ML-r2SCAN meta-GGA predicts that Sr3Pd3Al8 (Immm, #71) has a resistivity times mean free path along worst axis of 32.8 ×10⁻¹⁶ Ω m².
ML-r2SCAN+U and HSE06 gives MnPtTeO6 (P-31c, #163) a strongest infrared line of 535 cm-1.
ML-r2SCAN meta-GGA predicts that ZnTi4N4H2S6 (Pbcn, #60) has a r2SCAN gap without the coupling of 0.88 eV.
ML-r2SCAN meta-GGA predicts that BeSi2B2 (P6_3mc, #186) has a largest shear thickness coupling k2 of 0.5 %.
ML-r2SCAN+U predicts that Ba2FeCoAsO8 (C2, #5) has an estimated least direct gap slope with log volume of 0.28 eV.
ML-r2SCAN+rVV10 gives HPbOBr (P4/nmm, #129) a distance to the next valence band of 0.117 eV.
ML-r2SCAN+rVV10 predicts that Si8H18N2S (P-1, #2) has a Debye temperature of 290 K.
ML-r2SCAN meta-GGA gives Si3Os (Immm) a cohesive energy of 5.62 eV/atom.
ML-r2SCAN meta-GGA predicts that Lu3Co2Hg (P4/mmm, #123) has a cohesive energy of 4.22 eV/atom.
ML-r2SCAN meta-GGA predicts that Hg5Ge3 (P6_3/mcm, #193) has a cohesive energy of 1.69 eV/atom.
ML-r2SCAN meta-GGA predicts that Cu16Co32Si15 (Im-3m, #229) has a size of the spin polarisation at Fermi level of 5.4 %.
ML-r2SCAN+U shifted to the HSE06 gap predicts that SrMgAg2H10 (Amm2) has an efficiency of an ideal solar cell 0.5 μm thick by direct absorption of 1.7 %.